Values estimated by a neural network for possibly hypothetical materials (not calculations):

ML-r2SCAN+rVV10 with HSE06 band edges run on film of Pn3̄m SiC₂N₄(110) on R3̄c NdAlO₃(101̄4) (remark: 4f levels left out) finished: valence band offset of SiC₂N₄ with respect to NdAlO₃ = 0.50 eV
ML-r2SCAN+rVV10 with HSE06 band edges run on Pm-3m KMgF3(100) on I4/mmm Ba2ZrO4(001) finished: valence band offset of KMgF₃ with respect to Ba₂ZrO₄ = -3.55 eV
ML-r2SCAN+rVV10 with HSE06 band edges run on P-6m2 InSe(0001) on I4/mmm Sr4As2O(001) finished: valence band offset of InSe with respect to Sr₄As₂O = -0.92 eV
ML-r2SCAN+rVV10 with HSE06 band edges run on Cmcm La3TaO7(110) on P63/mmc Sc2O2S(0001) finished: valence band offset of La₃TaO₇ with respect to Sc₂O₂S = -0.84 eV
ML-r2SCAN+rVV10 with HSE06 band edges run on film of R3̄m SrCN₂(011̄2) on F4̄3m SiGe(110) finished: valence band offset of SrCN₂ with respect to SiGe = -3.11 eV
ML-r2SCAN+rVV10 with HSE06 band edges run on P4/nmm BiOBr(001) on I-42d CuInS2(110) finished: valence band offset of BiOBr with respect to CuInS₂ = -2.24 eV
ML-r2SCAN+rVV10 with HSE06 band edges run on P4mm BaTiO3(100) on R-3m RbSmS2(10-14) (remark: 4f levels left out) finished: valence band offset of BaTiO₃ with respect to RbSmS₂ = -1.61 eV
ML-r2SCAN+rVV10 with HSE06 band edges run on film of I4̄2d CuGaS₂(110) on I4̄2m Ag₂ZnSnS₄(001), coincidence cell 2 finished: valence band offset of CuGaS₂ with respect to Ag₂ZnSnS₄ = -0.15 eV
ML-r2SCAN+rVV10 with HSE06 band edges run on Pna21 ZnCl2(100) on F-43m CdTe(100) finished: valence band offset of ZnCl₂ with respect to CdTe = -2.52 eV
ML-r2SCAN+rVV10 with HSE06 band edges run on film of Pm3̄m KMgF₃(100) on Pa3̄ PtP₂(100) finished: valence band offset of KMgF₃ with respect to PtP₂ = -3.29 eV
ML-r2SCAN+rVV10 with HSE06 band edges run on P-43m Cu3VSe4(110) on P6322 BaAl2O4(10-10), fit 2 finished: valence band offset of Cu₃VSe₄ with respect to BaAl₂O₄ = 2.50 eV
ML-r2SCAN+rVV10 with HSE06 band edges run on film of Pmc2₁ AlInN₂(100) [wurtzite (11-20)] on P4₂/mmc PtS(101) finished: valence band offset of AlInN₂ with respect to PtS = -0.88 eV
ML-r2SCAN+rVV10 with HSE06 band edges run on film of I4/mmm Rb₂CaH₄(001) on Fd3̄m Si(110) finished: valence band offset of Rb₂CaH₄ with respect to Si = -0.44 eV
ML-r2SCAN+rVV10 with HSE06 band edges run on film of Pnma LaYO₃(100) on F4̄3m InAs(110) finished: valence band offset of LaYO₃ with respect to InAs = -2.48 eV
ML-r2SCAN+rVV10 with HSE06 band edges run on film of P6₃mc AlN(112̄0) on Pmn2₁ Cu₂CdSiSe₄(110) finished: valence band offset of AlN with respect to Cu₂CdSiSe₄ = -1.63 eV
ML-r2SCAN+rVV10 with HSE06 band edges run on film of I4/mmm Cs₂HgO₂(001) on P4̄m2 InGaAs₂(001) [zincblende (100)] finished: valence band offset of Cs₂HgO₂ with respect to InGaAs₂ = -2.20 eV